Formula, Space group, Case, Theory, Isotropic surface stress f (tensile positive) [N/m]
Co4LaN(11-22) surface, P6/mmm, -, ML-DFT (r2SCAN), 1.21
CoNa2CsO2(101) surface, I4/mmm, -, ML-DFT (r2SCAN), 0.40
AuNi3(01-15) surface, R-3m, -, ML-DFT (r2SCAN), 2.10
HgSrNa(001) surface, P4/nmm, -, ML-DFT (r2SCAN), 0.37
MgCu5, P6/mmm, (10-11) surface, ML-DFT (r2SCAN), 0.99
scandium monoarsenide(10-17) surface, R-3m, -, ML-r2SCAN+rVV10, 0.64
iron monosilicide(510) surface, C2/m, -, ML-DFT (r2SCAN), 2.02
La2O(SiN2)2, C2/c, (110) surface, ML-DFT (r2SCAN), -0.25
Ga8YBa3Ge4(010) surface, Cmcm, -, ML-DFT (r2SCAN), 0.67
AlZn2(11-20) surface, P-3m1, -, ML-DFT (r2SCAN), 2.22
ScTi4Si2N8, R-3m, (0001) surface, ML-r2SCAN+rVV10, 0.11
Ba2CoGaN, P4/mmm, (100) surface, ML-DFT (r2SCAN), 0.49
CoMnAs(210) surface, Pnma, -, ML-DFT (r2SCAN), 1.54
Si2SbS3, P21/m, (101) surface, ML-r2SCAN+rVV10, 0.14
ordered Sn0.25Ge0.5Si0.25(110) surface, I-42d, -, ML-DFT (r2SCAN), 0.61
SrNi2As2, I4/mmm, (101) surface, ML-DFT (r2SCAN), 0.70
Cr2TiC2(103) surface, Immm, -, ML-DFT (r2SCAN), 2.39
Y4Ni3C3N2(100) surface, C2/m, -, ML-DFT (r2SCAN), 0.95
YAs3(110) surface, Pm-3m, -, ML-DFT (r2SCAN), 0.76
Rh2Ta2Y3C4(0001) surface, P-3m1, -, ML-r2SCAN+rVV10, 1.41
Ta2P3O12(100) surface, C2/c, -, ML-DFT (r2SCAN), 0.62
Ru2Sb(001) surface, I4/mmm, -, ML-DFT (r2SCAN), 1.23
Au2MnCr(100) surface, I-4m2, -, ML-DFT (r2SCAN), 1.39
SrCaZnTe5, P4/nbm, (102) surface, ML-DFT (r2SCAN), 0.48